| formula | symmetry | system | method | remark | result |
|---|---|---|---|---|---|
| Ni2AgIn2 | P4/mbm, #127 | (110) slab | ML-r2SCAN | - | work function 4.30 eV |
| BaPaZnGaMo4 | I-42m | - | ML-r2SCAN | - | estimated band gap 0.00 eV |
| La2Ti3Ge2O13 | C2/c, #15 | - | ML-r²SCANh | - | static dielectric constant 28.5 |
| Cu2TiSe3 | C2/m, #12 | Mg-on-Cu substitution, Δμ at the growth limit of lowest defect ΔHf | ML-r²SCAN with HSE06 band edges | further charges may be stable | formation energy with Fermi level in mid gap 0.90 eV |
| amorphous Zr0.9Nb0.1O1.49N0.37 on 4H-SiC | - | - | ML-r²SCAN with hybrid band edges | a learned potential made the glass; this method failed a lab check | electron barrier -0.36 eV |
| SmGeF7 | P2_1, #4 | calculated at 300 K | ML-r2SCAN | - | isotopically pure lattice thermal conductivity 1.59 W/(m K) |
| LaVO4 | P2_1/c, #14 | Zr-on-La substitution | ML-r²SCAN with HSE06 band edges | further charges may be stable | transition level above valence band (0/-1) 4.95 eV |
| Pd5AlBr2 | I4/mmm, #139 | - | ML-r²SCAN+rVV10 | - | shear modulus 25.4 GPa |
| PbLa7FeSb7O24 | P1, #1 | (121) slab | ML-r2SCAN | - | surface energy 0.54 J/m² |
| ScMn3AlO6 | P-4 | - | ML-r2SCAN | - | shear modulus 40.6 GPa |
| a-Al0.6Sn0.4O1.03N0.44 on gallium nitride | - | - | ML-r²SCAN with hybrid band edges | a learned potential made the glass; this method failed a lab check | electron barrier -0.06 eV |
| Sr0.5Pb0.5Zr0.5Hf0.5O3–bismuth scandate heterointerface, coherently strained to (001)-oriented Sr0.5Pb0.5Zr0.5Hf0.5O3 | - | - | an ML model of a dielectric-dependent hybrid+SOC | this method failed a lab check | hole barrier from the first layer into the second 0.03 eV |
| AgSbO3/BiSc0.5Lu0.5O3 on PbHfO3(001) | - | - | an ML model of a dielectric-dependent hybrid+SOC | this method failed a lab check | electron barrier from the first layer into the second 2.64 eV |
| Sr2PBr | R-3m | - | ML-HSE06 | - | estimated band gap 2.25 eV |
| Cu2GeS3 | Cc, #9 | N-on-S substitution | ML-HSE06 | further charges may be stable | transition level above valence band (0/-1) 0.04 eV |
| InGaAs2(001) with a ScZn overlayer | - | - | ML-r²SCAN with HSE06 band edges | this method failed a lab check | electron barrier -0.30 eV |